ML estimates for materials that may not exist (not simulated directly):

ML-RPBE gives a (110) slab of BGeZnAl (F4̄3m) a RPBE-calculated adsorption energy E_ads for OH of -0.95 eV.